ML-r2SCAN with HSE06's shift predicts that a-Hf-Y-O-N (cation ratio Hf:Y = 50:50, N/(N+O) = 0.25) (remark: a learned potential made the glass; this method failed a lab check) has an estimated band gap energy by the Tauc method of 3.74 eV.
ML-r2SCAN with HSE06's shift predicts that amorphous Hf63B37 oxynitride with 21% N (remark: a learned potential made the glass; this method failed a lab check) has an estimated band gap energy by the Tauc method of 4.28 eV.
ML-r2SCAN with HSE06's shift predicts that amorphous P6Se49S45 (remark: a learned potential made the glass; this method failed a lab check) has an estimated band gap energy by the Tauc method of 1.83 eV.
ML-r2SCAN with HSE06's shift predicts that a-Sn–As–Te (34 at.% Sn, 22 at.% As and 44 at.% Te) (remark: a learned potential made the glass; this method failed a lab check) has an estimated band gap energy by the Tauc method of 0.34 eV.
ML-r2SCAN with HSE06's shift gives a-TaTeSiOx (Ta:Te:Si = 78:16:6) (remark: a learned potential made the glass; this method failed a lab check) an estimated band gap energy by the Tauc method of 4.44 eV.
ML-r2SCAN with HSE06's shift gives a-Hf0.44Zr0.39Mg0.11La0.06Ox (remark: a learned potential made the glass; this method failed a lab check) an estimated band gap energy by the Tauc method of 5.30 eV.
ML-r2SCAN with HSE06's shift predicts that amorphous Lu84P16 oxide (remark: a learned potential made the glass; this method failed a lab check) has an estimated band gap energy by the Tauc method of 5.39 eV.
ML-r2SCAN with HSE06's shift predicts that a-Ta–Ga–Sb–S (21 at.% Ta, 20 at.% Ga, 22 at.% Sb and 37 at.% S) (remark: a learned potential made the glass; this method failed a lab check) has an estimated band gap energy by the Tauc method of 1.30 eV.
ML-r2SCAN with HSE06's shift gives a-Sn–Se–S (12 at.% Sn, 9 at.% Se and 79 at.% S) (remark: a learned potential made the glass; this method failed a lab check) an estimated band gap energy by the Tauc method of 1.77 eV.
ML-r2SCAN with HSE06's shift gives a-AlSiHfOx (Al:Si:Hf = 88:9:3) (remark: a learned potential made the glass; this method failed a lab check) an estimated band gap energy by the Tauc method of 5.86 eV.
ML-r2SCAN with HSE06's shift predicts that a-TaCaOx (Ta:Ca = 92:8) (remark: a learned potential made the glass; this method failed a lab check) has an estimated band gap energy by the Tauc method of 4.67 eV.
ML-r2SCAN with HSE06's shift predicts that a-SiKOx (Si:K = 98:2) (remark: a learned potential made the glass; this method failed a lab check) has an estimated band gap energy by the Tauc method of 7.97 eV.
ML-r2SCAN with HSE06's shift gives a-WNaOx (W:Na = 91:9) (remark: a learned potential made the glass; this method failed a lab check) an estimated band gap energy by the Tauc method of 3.98 eV.
ML-r2SCAN with HSE06's shift predicts that amorphous Si8Se75Te17 (remark: a learned potential made the glass; this method failed a lab check) has an estimated band gap energy by the Tauc method of 1.13 eV.
ML-r2SCAN with HSE06's shift predicts that a-Pb-B-Sn-O-N (cation ratio Pb:B:Sn = 61:33:6, N/(N+O) = 0.5) (remark: a learned potential made the glass; this method failed a lab check) has an estimated band gap energy by the Tauc method of 2.51 eV.
ML-r2SCAN with HSE06's shift predicts that a-B-La-Zr-O-N (cation ratio B:La:Zr = 57:34:9, N/(N+O) = 0.46) (remark: a learned potential made the glass; this method failed a lab check) has an estimated band gap energy by the Tauc method of 3.82 eV.
ML-r2SCAN with HSE06's shift gives a-Bi–Te–Se (7 at.% Bi, 76 at.% Te and 17 at.% Se) (remark: a learned potential made the glass; this method failed a lab check) an estimated band gap energy by the Tauc method of 0.59 eV.
ML-r2SCAN with HSE06's shift predicts that amorphous Nb26Se74 (remark: a learned potential made the glass; this method failed a lab check) has an estimated band gap energy by the Tauc method of 1.55 eV.
ML-r2SCAN with HSE06's shift gives a-SiKOx (Si:K = 85:15) (remark: a learned potential made the glass; this method failed a lab check) an estimated band gap energy by the Tauc method of 6.98 eV.
ML-r2SCAN with HSE06's shift predicts that a-Zr0.4Hf0.37Al0.23Ox (remark: a learned potential made the glass; this method failed a lab check) has an estimated band gap energy by the Tauc method of 5.31 eV.
ML-r2SCAN with HSE06's shift gives amorphous La51Si31Ta18 oxide (remark: a learned potential made the glass; this method failed a lab check) an estimated band gap energy by the Tauc method of 5.46 eV.
ML-r2SCAN with HSE06's shift predicts that a-Ge–Te–Se (23 at.% Ge, 51 at.% Te and 26 at.% Se) (remark: a learned potential made the glass; this method failed a lab check) has an estimated band gap energy by the Tauc method of 0.85 eV.
ML-r2SCAN with HSE06's shift predicts that a-Al0.63Hf0.25Zr0.12Ox (remark: a learned potential made the glass; this method failed a lab check) has an estimated band gap energy by the Tauc method of 5.64 eV.
ML-r2SCAN with HSE06's shift gives amorphous Sb23Ge17S60 (remark: a learned potential made the glass; this method failed a lab check) an estimated band gap energy by the Tauc method of 1.87 eV.